- CaNb10O18 (Pc): ML-r2SCAN E-modulus 245 GPa
- Sr8AuCo2 (R-3m): ML-r2SCAN current spin polarization 10 %
- SrCaCdAs2 (Cmc2_1): ML-r2SCAN+rVV10 single-crystal elastic constant C66 43.9 GPa
- Pm-3m ScPd3(110) on P4/nmm Bi2OS2(001): ML-r2SCAN+rVV10 shortest film–substrate distance 2.38 angstrom
- SrGd2PdO6 (P2_1/c): ML-r2SCAN predicted dE_g/d ln V -2.18 eV
- Ga2Se5 (I4/m): ML-r2SCAN r²SCAN energy gap without spin-orbit interaction 1.77 eV
- Al8Si2B (C2/m): ML-r2SCAN interband imaginary permittivity ε″ at 1 eV 60
- BaNbSb3 (Pm-3m): ML-r2SCAN magnetic moment per atom 0.000 μB per atom
- MgNbS6N2 (F-43m): ML-r2SCAN vibrational free energy at 1000 K -290 meV per atom
- LaSc6ZnGe2S4 (P2/m): ML-r2SCAN density of states at the Fermi energy 0.357 per eV per atom
- TaB(010)/NaI(110) interface: ML-r2SCAN+rVV10 shortest film–substrate distance 2.87 angstrom
- Fm-3m ThP(100) on Cmcm CrB(010): ML-r2SCAN+rVV10 contact potential -1.41 eV
- Ca12Y4Al3CuAg4 (Amm2): ML-r2SCAN current spin polarization -6 %
- Ba3Lu4In2O12 (P-3m1): ML-r2SCAN vibrational free energy at 1000 K -299 meV per atom
- GeIrTe (Pbca): ML-HSE06 predicted minimum direct band gap 1.31 eV
- potassium aluminum molybdate (P-3m1): ML-r2SCAN shifted to the HSE06 gap constringence 31.2